Machine-learning estimates, not calculations

| Compound | Space group | Case | Functional | Result |
|---|---|---|---|---|
| HfO2 | P21/c | vacancy-mediated As diffusion, monoclinic, on O's site, paired with a vacancy of O, charge +1 | estimated r2SCAN | rate-limiting migration barrier 2.84 eV |
| 4H-SiC | - | -1 state of Cu on interstitial sites | surrogate HSE06 | energy barrier for diffusion (excluding formation) 1.48 eV |